Estimates for ideal, clean interfaces

We ran ML-estimated r2SCAN+rVV10 on a film of Co(0001) on ZrC(110) (remark: this method has passed no lab check, and failed one on pairs that react) and found that its separation work is 4.27 J/m2.
When perovskite LaLuO$_3$(100) with a cubic CoGa(110) overlayer is calculated with ML-estimated r2SCAN+rVV10 (remark: this method failed a lab check: work of separation), the ideal work of separation (W$_{sep}$) is 1.41 J/m2.
When cubic HfPdSn(110) with a hexagonal Nb$_3$Te$_4$(10$\bar{1}$0) overlayer is calculated with ML-estimated r2SCAN+rVV10 (remark: this method failed a lab check: work of separation), the ideal work of separation (W$_{sep}$) is 1.6 J/m2.
We ran ML-estimated r2SCAN+rVV10 on tetragonal BaMoO$_4$(001) with a bcc W(110) overlayer (remark: this method failed a lab check: work of separation) and found that its ideal work of separation (W$_{sep}$) is 1.4 J/m2.